Machine-learning estimates, not calculations

When a film of orthorhombic YSi (010) on NaCl-type LiI (111) is calculated with ML-estimated r2SCAN+rVV10 (remark: this method failed a lab check: work of separation), the interfacial work of separation is 0.82 J m-2.

We ran ML-estimated r2SCAN+rVV10 on AgMg(110) on ZrC(001) (rock salt structure) (remark: this method has passed no lab check, and failed one on pairs that react) and found that its interfacial work of separation is 1.57 J m-2.

We ran ML-estimated r2SCAN+rVV10 on a film of L12 VRh3 (100) on cubic LaNi2 (100) and found that its interfacial work of separation is 4.16 J m-2.

We ran ML-estimated r2SCAN+rVV10 on the RuAl (110)–TaN-terminated Ta2N (10−11) (ε-Fe2N structure) interface (remark: this method has passed no lab check, and failed one on pairs that react) and found that its interfacial work of separation is 3.35 J m-2.

We ran ML-estimated r2SCAN+rVV10 on Cmcm CaSO4(100) on Cmc21 Ag2GeS3(100) and found that its interfacial work of separation is 0.26 J m-2.

When Fd-3m Ge(100) on I41/a SrWO4(101) is calculated with ML-estimated r2SCAN+rVV10, the interfacial work of separation is 0.45 J m-2.

When a film of cubic Ir (111) on Mn5Si3-type Y5Si3 (0001) is calculated with ML-estimated r2SCAN+rVV10, the interfacial work of separation is 4.37 J m-2.

We ran ML-estimated r2SCAN+rVV10 on P42/mnm GeO2(110) on Fm-3m KCl(110) and found that its interfacial work of separation is 0.72 J m-2.

We ran ML-estimated r2SCAN+rVV10 on Fm-3m Co2FeSi(110) on P63/mcm Hf5Si3(10-10) and found that its interfacial work of separation is 4.33 J m-2.

We ran ML-estimated r2SCAN+rVV10 on the Ga (010)–Ta-terminated TaN (0001) (ε-TaN structure) interface (remark: this method has passed no lab check, and failed one on pairs that react) and found that its interfacial work of separation is 4.15 J m-2.

We ran ML-estimated r2SCAN+rVV10 on a film of face-centered cubic Au (111) on inverse perovskite Ti3AlN (111) and found that its interfacial work of separation is 3.89 J m-2.

When the Li (110)–Ti5Si3 (10−10) (Mn5Si3 structure) interface is calculated with ML-estimated r2SCAN+rVV10 (remark: this method has passed no lab check, and failed one on pairs that react), the interfacial work of separation is 1.97 J m-2.

We ran ML-estimated r2SCAN+rVV10 on NiAl(110) on ZrO2(110) (polar orthorhombic hafnia structure) (remark: this method failed a lab check: a work of adhesion's change between two substrates) and found that its interfacial work of separation is 1.65 J m-2.

We ran ML-estimated r2SCAN+rVV10 on a film of CsCl-type TiTc (100) on cubic TiRu (100) and found that its interfacial work of separation is 7.57 J m-2.

We ran ML-estimated r2SCAN+rVV10 on a film of tetragonal TiAl (001) on α-GaF3 (11-20) (remark: this method failed a lab check: work of separation) and found that its interfacial work of separation is 3.44 J m-2.

We ran ML-estimated r2SCAN+rVV10 on a film of WC-type ZrTe (11-20) on orthorhombic Ru5Si3 (100) and found that its interfacial work of separation is 2.95 J m-2.